Estimated by a model fitted to DFT

{"compound": "GaN", "system": "complex of a manganese interstitial defect and gallium-site manganese", "method": "surrogate HSE", "remark": "shallow levels aren't counted", "(0/−) level's depth below the conduction band minimum [eV]": 0.35}
{"compound": "ferroelectric orthorhombic HfO2", "system": "complex of a hydrogen interstitial defect and a fluorine interstitial defect", "method": "ML-predicted HSE", "remark": "shallow levels aren't counted", "(0/2−) level's depth below the conduction band minimum [eV]": 1.86}